compound & space group & theory & vib. free energy (298 K) [meV/atom] \\
\hline
Ba$_2$Mg$_2$As$_2$O & C2/m & ML-r2SCAN & -22 \\
GeSb$_2$Se$_7$ & R-3m & ML-r2SCAN & -44 \\